## Mg3Zn3Te2O12 (Ia-3d), Te on the Zn site, under the most favorable growth conditions for the defect
ML-r2SCAN with HSE06 band edges results
remark: further charges may be stable
defect formation enthalpy with the Fermi energy at midgap: 1.57 eV

## Mg2PO3F (C2/c), Mg vacancy defect, under the most favorable growth conditions for the defect
ML-r2SCAN with HSE06 band edges results
remark: further charges may be stable
defect formation enthalpy with the Fermi energy at midgap: 0.73 eV

## Na2ZnIn2S5 (Cm), N dopant on a S site
an ML model of the study of a defect (r2SCAN, against HSE06's band edges) results
remark: further charges may be stable
energy of formation of the defect with the Fermi energy at the gap centre, in the growth limit that favours it: 2.60 eV

## TlAgTe (Pnma), Pd dopant on an Ag site, under the most favorable growth conditions for the defect
ML-r2SCAN+rVV10 with HSE06 band edges results
remark: further charges may be stable
defect formation enthalpy with the Fermi energy at midgap: 0.68 eV

## Sb2W2O9 (Pbcn), Sb on the W site, under the most favorable growth conditions for the defect
ML-r2SCAN with HSE06 band edges results
remark: further charges may be stable
defect formation enthalpy with the Fermi energy at midgap: 1.67 eV

## CuAlTe2 (P-4m2), Mg dopant on a Cu site, under the most favorable growth conditions for the defect
ML-r2SCAN with HSE06 band edges results
remark: further charges may be stable
defect formation enthalpy with the Fermi energy at midgap: 0.91 eV

## AlN (P63mc), Zn in an interstitial position
an ML model of the study of a defect (r2SCAN, against HSE06's band edges) results
remark: further charges may be stable
energy of formation of the defect with the Fermi energy at the gap centre, in the growth limit that favours it: 5.62 eV

## BiTaO4 (I41/a), Bi vacancy defect, under the most favorable growth conditions for the defect
ML-r2SCAN with HSE06 band edges results
remark: further charges may be stable
defect formation enthalpy with the Fermi energy at midgap: 0.64 eV

## W2SeO3 (Pm), O on the Se site, under the most favorable growth conditions for the defect
ML-r2SCAN+rVV10 with HSE06 band edges results
remark: further charges may be stable
defect formation enthalpy with the Fermi energy at midgap: 0.40 eV

## Ba3YInS6 (R-3c), Y on the In site, under the most favorable growth conditions for the defect
ML-r2SCAN with HSE06 band edges results
remark: further charges may be stable
defect formation enthalpy with the Fermi energy at midgap: -0.08 eV

## KBePO4 (Pna21), Pt dopant on an O site, under the most favorable growth conditions for the defect
ML-r2SCAN with HSE06 band edges results
remark: further charges may be stable
defect formation enthalpy with the Fermi energy at midgap: 3.67 eV

## RbMgF3 (Pm-3m), Mg on the Rb site, under the most favorable growth conditions for the defect
ML-r2SCAN with HSE06 band edges results
remark: further charges may be stable
defect formation enthalpy with the Fermi energy at midgap: 0.06 eV

## ordered MgSe0.5S0.5 (P3m1), H in an interstitial position, under the most favorable growth conditions for the defect
ML-r2SCAN with HSE06 band edges results
remark: further charges may be stable
defect formation enthalpy with the Fermi energy at midgap: 1.91 eV

## BiIn3S4 (Cc), interstitial Cl
an ML model of the study of a defect (r2SCAN+rVV10, against HSE06's band edges) results
remark: further charges may be stable
energy of formation of the defect with the Fermi energy at the gap centre, in the growth limit that favours it: 0.69 eV

## CaAl2P2 (P63/mmc), Hf dopant on a P site, under the most favorable growth conditions for the defect
ML-r2SCAN with HSE06 band edges results
remark: further charges may be stable
defect formation enthalpy with the Fermi energy at midgap: 3.27 eV

## Ag3VSe3Te (R3m), Ag vacancy defect, under the most favorable growth conditions for the defect
ML-r2SCAN+rVV10 with HSE06 band edges results
remark: further charges may be stable
defect formation enthalpy with the Fermi energy at midgap: 0.01 eV

## SrVO2(SeO3)F (Pbca), Pt dopant on a vanadium site, under the most favorable growth conditions for the defect
ML-r2SCAN with HSE06 band edges results
remark: further charges may be stable
defect formation enthalpy with the Fermi energy at midgap: 3.29 eV

## MgCl2·4H2O (Pbcn), Mg on the H site, under the most favorable growth conditions for the defect
ML-r2SCAN with HSE06 band edges results
remark: further charges may be stable
defect formation enthalpy with the Fermi energy at midgap: 1.84 eV

## SiGeP (P3m1), P vacancy, in the growth that favours it most
ML-r2SCAN with HSE06 band edges results
remark: further charges may be stable
defect formation enthalpy with the Fermi energy at midgap: 2.06 eV

## ordered In1.5Al0.5O3 (R-3), Ta dopant on an Al site, under the most favorable growth conditions for the defect
ML-r2SCAN with HSE06 band edges results
remark: further charges may be stable
defect formation enthalpy with the Fermi energy at midgap: -1.73 eV

## Mg2GeO4 (Pnma), Li dopant on a Mg site, under the most favorable growth conditions for the defect
ML-r2SCAN with HSE06 band edges results
remark: further charges may be stable
defect formation enthalpy with the Fermi energy at midgap: 0.70 eV

## In7GaSb4As4 (F-43m), As vacancy defect, under the most favorable growth conditions for the defect
ML-r2SCAN+rVV10 with HSE06 band edges results
remark: further charges may be stable
defect formation enthalpy with the Fermi energy at midgap: 1.77 eV

## SnGeTe2 (Pm), Pr on Sn's site
an ML model of the study of a defect (r2SCAN+rVV10, against HSE06's band edges) results
remark: further charges may be stable
energy of formation of the defect with the Fermi energy at the gap centre, in the growth limit that favours it: 1.01 eV

## Cu2GeS3 (Cc), H in an interstitial position
an ML model of the study of a defect (r2SCAN, against HSE06's band edges) results
remark: further charges may be stable
energy of formation of the defect with the Fermi energy at the gap centre, in the growth limit that favours it: 1.68 eV